Wherever a method is named below, the value is a machine-learned estimate of what it would give, not a calculation or measurement. Some random noise has been added.

With the ML-predicted HSE06 functional, the neutral-pair binding energy for a single F adatom with an adsorbed Al atom as its nearest neighbour in monolayer WSe2 works out to about 3.84 eV.
The table lists the ML-predicted HSE06 defect binding energy (pair and separate parts all uncharged, positive means bound) for Bi occupying one C site next to a single Mo interstitial in diamond as about 0.8 eV.
Property: pair dissociation energy (energy needed to split the neutral pair into isolated neutral defects); system: the nearest-neighbour configuration of the Sb_O substitutional defect and one Mn atom in an interstitial position in bixbyite In2O3; ML-predicted HSE06 value: about 0.93 eV.
When a complex of Ta occupying one Ga site and the Si_P substitutional defect at nearest-neighbour separation in zinc-blende GaP (remark: all defects neutral) is treated with ML-predicted HSE06, the binding energy is 1.95 eV.
Note that the ML-predicted HSE06 binding energy (neutral pair relative to its separate neutral parts, positive if bound) for the Cu_i defect paired with a single Li interstitial at nearest-neighbour distance in bulk 2H-WS2 is about 0.23 eV.
This section concerns a complex of a single Ga atom replacing Y and a single C interstitial at nearest-neighbour separation in Y2O3 (remark: all defects neutral), whose defect-pair binding energy in ML-predicted HSE06 is about 1.84 eV.
